formula	functional	remark	interfacial cleavage energy [J m-2]
Pb (001)/C-terminated WC (0001) interface	ML-r²SCAN+rVV10	this method failed a lab check	2.24
Ru (0001)/TiSi-terminated Ti5Si3 (0001) interface	ML-r²SCAN+rVV10	this method failed a lab check	4.69
Rh(001) on LaPO4(010) (monazite structure)	ML-r²SCAN+rVV10	this method failed a lab check	0.83
Pd (001)/Hf-terminated SrHfO3 (101) interface	ML-r²SCAN+rVV10	this method failed a lab check	1.60
Fe (110)/Si-terminated Ti3SiC2 (0001) interface	ML-r²SCAN+rVV10	this method failed a lab check	4.39
Hf (0001)/N-terminated Ta2N (−12−11) interface	ML-r²SCAN+rVV10	this method failed a lab check	4.38
TiAl(101) on LaGaO3(120) (orthorhombic perovskite structure)	ML-r²SCAN+rVV10	this method failed a lab check	2.09
Pd(111) on V2C(110) (ζ-Fe2N structure)	ML-r²SCAN+rVV10	this method failed a lab check	4.49
Cu3Au (111)/PbF2 (111) interface	ML-r²SCAN+rVV10	this method failed a lab check	0.63
Tl (0001)/V2C (110) interface	ML-r²SCAN+rVV10	this method failed a lab check	2.06
Cu3Au (111)/Y2SiO5 (001) interface	ML-r²SCAN+rVV10	this method failed a lab check	0.91
Cd (0001)/ZnF2 (100) interface	ML-r²SCAN+rVV10	this method failed a lab check	0.34
Os (0001)/Co-terminated CoSi (111) interface	ML-r²SCAN+rVV10	this method failed a lab check	4.23
W (110)/V-terminated VB2 (0001) interface	ML-r²SCAN+rVV10	this method failed a lab check	6.18
CuPd(110) on Ni2Si(100) (Co2Si structure)	ML-r²SCAN+rVV10	this method failed a lab check	3.48
Sb (0001)/WO3 (−101) interface	ML-r²SCAN+rVV10	this method failed a lab check	0.35
Sr (111)/TaB (111) interface	ML-r²SCAN+rVV10	this method failed a lab check	2.01
Cu3Au (111)/YB6 (111) interface	ML-r²SCAN+rVV10	this method failed a lab check	1.94
NiAl (110)/La2SiO5 (100) interface	ML-r²SCAN+rVV10	this method failed a lab check	1.10
V(110) on V-ended V2AlC(0001) (211 MAX structure)	ML-r²SCAN+rVV10	this method failed a lab check	5.47
Pt(111) on Si2N2O(010) (sinoite structure)	ML-r²SCAN+rVV10	this method failed a lab check	2.18
Re(0001) on BaSO4(001) (baryte structure)	ML-r²SCAN+rVV10	this method failed a lab check	0.59
Ru (0001)/B2O3 (01−11) interface	ML-r²SCAN+rVV10	this method failed a lab check	0.62
Mo(110) on IrSi(010) (MnP structure)	ML-r²SCAN+rVV10	this method failed a lab check	4.77
Hf (0001)/Na2O (110) interface	ML-r²SCAN+rVV10	this method failed a lab check	1.97
Ru (0001)/RuO2 (110) interface	ML-r²SCAN+rVV10	this method failed a lab check	2.64
Ag (001)/La2SiO5 (−101) interface	ML-r²SCAN+rVV10	this method failed a lab check	0.73
Sr (111)/corundum-type Al2O3 (0001) interface	ML-r²SCAN+rVV10	this method failed a lab check	1.48
CuPd(110) on BaO(110) (rock salt structure)	ML-r²SCAN+rVV10	this method failed a lab check	1.30
Bi (0001)/Si-terminated W5Si3 (110) interface	ML-r²SCAN+rVV10	this method failed a lab check	0.84
Sb (0001)/RhSi (001) interface	ML-r²SCAN+rVV10	this method failed a lab check	0.97
CuAu (101)/SrHfO3 (001) interface	ML-r²SCAN+rVV10	this method failed a lab check	1.09